Estimates, from a fitted model

# ML-estimated band gap [eV]; ML-estimated Debye temperature θ_D [K]
Dy2S0.6Mo1.4O7 = 2.65 360
Mo6FI11 (Pna21, No. 33) = 1.96 120
CdZnSi2As4 = 1.74 310
V2Ti2H4O11 = 2.82 450
RbSbTe2Mo2O12 = 3.11 270
Hf3Sc4O12 = 5.31 540
Ge0.53Sn0.47S = 1.37 240
Al4MgBaO8 (Imm2, No. 44) = 6.69 530
HfLi4Se4 = 2.82 230
FeC12O5 = 3.42 320
Nd4FeSb2Se10 (Pbcm, No. 57) = 0.63 220
W2Hg2Cr3Rb2O18 = 2.19 220
In0.03Ga0.97As = 1.36 340
CdICl = 4.20 140
W4Nb2O13 = 0.72 470
Zn3K2Te4 = 2.52 170
BaCsAs3O9 = 4.67 300
VCeS4 (I41/amd, No. 141) = 1.14 270
YBrO = 5.78 260
EuGeHgS4 = 2.35 210
Zn0.994Nb0.006O = 3.28 420
Al0.01Cd0.99P0.01Te0.99 = 1.49 160
MnAgNaS2 = 2.04 250
Gd2Ba8Se2S9 = 2.88 230
InS3Bi (Pnma, No. 62) = 1.35 220
NdBi3O6 = 2.59 260
BiMgBrO2 = 3.46 240
Al0.73B0.27N = 5.98 1000
SnCu7Se5I = 1.14 210
In6Zn4Sr2Se12S3 = 2.25 210
ErPr2BrO4 = 4.49 300
Na2W0.2Cr0.8O4 = 2.63 360